Estimates, from a fitted model

Columns: ML-estimated volume per atom [Å^3]; ML-estimated melting point [K]; ML-estimated formation enthalpy [eV atom⁻¹]
Ho(YSe2)3: 26.0 1804 -2.1
Ba6Na2Cr2N8O: 18.79 1385 -1.1
Cs2Mn2S3O12: 15.49 1054 -2.0
La0.3615Al0.35Fe2.0485O4: 11.10 1692 -2.2
NdFe10Ni2: 13.40 1505 -0.04
SO (Aea2): 19.77 275 -0.9
KSe: 35.3 876 -1.1
RbAg2PO4 (I-42m): 15.09 1078 -1.7
H8Ge5Cl4: 17.99 280 -0.28
TlPd: 19.85 1078 -0.29
BaNdP2H2O6: 13.68 1232 -2.6
CeMnNi5O10: 10.31 1653 -1.8
B6TeO12: 11.10 836 -2.2
SmSi2BiP2O12: 12.47 1454 -2.8
K2ReO8 (R-3c): 15.27 655 -1.2
Sm2SnN2: 19.63 1755 -1.3